Surrogate-model predictions for known or invented materials.

Ca₂PRh₃ (R3̄m) was studied in ML-r²SCAN, where its S-wave velocity VS equals 2.79 km s⁻¹. La3PtIn (C2/m) was studied in ML-r²SCAN, where its S-wave velocity VS equals 1.40 km s⁻¹. Within ML-r²SCAN+rVV10, In₂P₂Se₂Te₃Y₆ (I4̄m2) is found to have a S-wave velocity VS of 2.64 km s⁻¹. O₂SrZn (R3̄m) was studied in ML-r²SCAN, where its S-wave velocity VS equals 1.92 km s⁻¹. CuZnZr (I4mm) was studied in ML-r²SCAN, where its S-wave velocity VS equals 2.31 km s⁻¹. Within ML-r²SCAN, Ag₂HgS₃SeSi (Cm) is found to have a S-wave velocity VS of 1.65 km s⁻¹. Al₃Au₄GeSr₂ (P4̄m2) was studied in ML-r²SCAN, where its S-wave velocity VS equals 1.79 km s⁻¹. Within ML-r²SCAN, CaMg₄ (I4/m) is found to have a S-wave velocity VS of 2.96 km s⁻¹.